Machine-learning estimates, not calculations

At the ML-predicted r2SCAN+rVV10 level, an YNiBi(110)/SnO2(100) junction shows a work of separation of 1.85 J m⁻².
According to ML-predicted r2SCAN+rVV10, a Nb5Ge3(101)/ThRh3(111) junction has a work of separation of 3.94 J m⁻².
At the ML-predicted r2SCAN+rVV10 level, a NbRh3(110)/NiGe(101) junction shows a work of separation of 4.11 J m⁻².
According to ML-predicted r2SCAN+rVV10, a ScGe2(010)/Pt2Si(112) junction has a work of separation of 2.73 J m⁻².
According to ML-predicted r2SCAN+rVV10, Fm-3m Co2FeAl(110) on Pm-3m Rb3AuO(110) (remark: this method failed a lab check: work of separation) has a work of separation of 0.47 J m⁻².
At the ML-predicted r2SCAN+rVV10 level, a Nb5Se4(100)/LaRh(111) junction shows a work of separation of 1.13 J m⁻².
At the ML-predicted r2SCAN+rVV10 level, a Cu3Au(100)/Os(10-11) junction shows a work of separation of 4.95 J m⁻².
At the ML-predicted r2SCAN+rVV10 level, Pm-3m HoHg(110) on Pm-3m ScPt(111) shows a work of separation of 2.68 J m⁻².
According to ML-predicted r2SCAN+rVV10, an Y5Si3(10-10)/Nb2C(100) junction has a work of separation of 3.37 J m⁻².
At the ML-predicted r2SCAN+rVV10 level, a MgCu2(111)/ErAs(100) junction shows a work of separation of 1.96 J m⁻².
According to ML-predicted r2SCAN+rVV10, a MoP(0001)/Bi2TeO5(100) junction (remark: this method failed a lab check: work of separation) has a work of separation of 2.64 J m⁻².
According to ML-predicted r2SCAN+rVV10, P63/mmc Er(10-10) on P-3m1 ZrSe2(0001) (remark: this method failed a lab check: work of separation) has a work of separation of 2.27 J m⁻².
At the ML-predicted r2SCAN+rVV10 level, a Na3Sb(10-10)/Tm2O2S(0001) junction shows a work of separation of 0.58 J m⁻².
At the ML-predicted r2SCAN+rVV10 level, a LaZn(110)/Ta6S(10-1) junction shows a work of separation of 2.63 J m⁻².
According to ML-predicted r2SCAN+rVV10, Cmcm FeAl6(100) on I41/amd Sn(100) has a work of separation of 1.32 J m⁻².
At the ML-predicted r2SCAN+rVV10 level, a NiSi(001)/ErMg(100) junction shows a work of separation of 3.58 J m⁻².
According to ML-predicted r2SCAN+rVV10, Ce(001) deposited on BaWO4(101) (remark: this method failed a lab check: a work of adhesion's change between two substrates) has a work of separation of 0.81 J m⁻².
According to ML-predicted r2SCAN+rVV10, P63/mmc Ti2AlN(0001) on C2/m Ga4GeO8(001) (remark: this method failed a lab check: work of separation) has a work of separation of 4.2 J m⁻².
According to ML-predicted r2SCAN+rVV10, Pnnm NiSb2(101) on Fm-3m TiN(100) has a work of separation of 0.96 J m⁻².
According to ML-predicted r2SCAN+rVV10, a SnS(100)/La2O2Te(103) junction has a work of separation of 0.53 J m⁻².
According to ML-predicted r2SCAN+rVV10, a WSi2(001)/B6As(10-11) junction (remark: this method failed a lab check: work of separation) has a work of separation of 3.11 J m⁻².
At the ML-predicted r2SCAN+rVV10 level, P212121 Ag2GeO3(010) on Pnma SnSe(100) shows a work of separation of 0.83 J m⁻².
At the ML-predicted r2SCAN+rVV10 level, Ru(0001) deposited on LiYF4(112) (remark: this method failed a lab check: a work of adhesion's change between two substrates) shows a work of separation of 0.63 J m⁻².
At the ML-predicted r2SCAN+rVV10 level, Pm-3m LiTl(110) on P-4m2 InGaP2(112) [zincblende (110)] (remark: this method failed a lab check: work of separation) shows a work of separation of 1.02 J m⁻².